Surrogate-model predictions

Ni (100) deposited on BaTe₂ (112)
functional: ML-predicted r²SCAN+rVV10
remark: this method failed a lab check: work of separation
interface separation energy: 1.8 J m-2

AlInAs₂ (112) [zincblende (110)] deposited on PbS (110)
functional: ML-predicted r²SCAN+rVV10
interface separation energy: 1 J m-2

C2/m CuAl(001) on Im-3m Na(111)
functional: ML-predicted r²SCAN+rVV10
interface separation energy: 1.4 J m-2

CuS₂ (110) deposited on Ni₃Se₂ (10-11)
functional: ML-predicted r²SCAN+rVV10
interface separation energy: 0.9 J m-2

Cs₂SnCl₆ (111) deposited on Ba₄As₂O (001)
functional: ML-predicted r²SCAN+rVV10
interface separation energy: 0.8 J m-2

Ti₅Al₂C₃ (0001) deposited on Sc₃InN (111)
functional: ML-predicted r²SCAN+rVV10
interface separation energy: 4 J m-2

Co₂Si (100) deposited on ZrSi₂ (010)
functional: ML-predicted r²SCAN+rVV10
interface separation energy: 5.8 J m-2

P6/mmm ThNi2(10-11) on Pm-3m TbHg(110)
functional: ML-predicted r²SCAN+rVV10
interface separation energy: 2.5 J m-2

P-3m1 Sc2C(0001) on P212121 BaGeO3(001)
functional: ML-predicted r²SCAN+rVV10
remark: this method failed a lab check: work of separation
interface separation energy: 1.1 J m-2

Lu (10-10) deposited on PrAlO₃ (01-12)
functional: ML-predicted r²SCAN+rVV10
remark: this method failed a lab check: work of separation
interface separation energy: 2.2 J m-2

KSmS₂ (0001) deposited on ZnV₂O₆ (201)
functional: ML-predicted r²SCAN+rVV10
interface separation energy: 0.4 J m-2

TiW (111) [bcc (111)] deposited on KErS₂ (10-14)
functional: ML-predicted r²SCAN+rVV10
remark: this method failed a lab check: work of separation
interface separation energy: 1.6 J m-2

Pm-3m PrB6(111) on Pm-3m LaMg(110)
functional: ML-predicted r²SCAN+rVV10
interface separation energy: 1.9 J m-2

Rb₂HgO₂ (101) deposited on BiOBr (001)
functional: ML-predicted r²SCAN+rVV10
interface separation energy: 0.2 J m-2

Pm-3m FeNi3(110) on Pca21 ZrO2(100)
functional: ML-predicted r²SCAN+rVV10
remark: this method failed a lab check: work of separation
interface separation energy: 1.9 J m-2

Co₂B (110) deposited on BeS (100)
functional: ML-predicted r²SCAN+rVV10
remark: this method failed a lab check: work of separation
interface separation energy: 2.5 J m-2

BaO (100) deposited on MgAl₂O₄ (100)
functional: ML-predicted r²SCAN+rVV10
interface separation energy: 1.9 J m-2

Ga (111) deposited on TbPO₄ (100)
functional: ML-predicted r²SCAN+rVV10
remark: this method failed a lab check: work of separation
interface separation energy: 0.7 J m-2

NbB (010) deposited on AgInO₂ (01-12)
functional: ML-predicted r²SCAN+rVV10
remark: this method failed a lab check: work of separation
interface separation energy: 2.7 J m-2

RbCaF₃ (110) deposited on CdTe (110)
functional: ML-predicted r²SCAN+rVV10
interface separation energy: 0.6 J m-2

In (110) deposited on cubic C (111)
functional: ML-predicted r²SCAN+rVV10
remark: this method failed a lab check: work of separation
interface separation energy: 3 J m-2

Ta (110)–B-terminated ScB₂ (11−21) (aluminium diboride structure) interface
functional: ML-predicted r²SCAN+rVV10
remark: this method has passed no lab check, and failed one on pairs that react
work of interfacial separation per unit area: 5.2 J m-2

MnPt (101) deposited on BaPd (010)
functional: ML-predicted r²SCAN+rVV10
interface separation energy: 1.6 J m-2

LaZn (110) deposited on YPtSb (110)
functional: ML-predicted r²SCAN+rVV10
remark: this method failed a lab check: work of separation
interface separation energy: 2.1 J m-2